ML-estimated thermionic work function [Eu0.9Sn0.1HBr] = 2.4 eV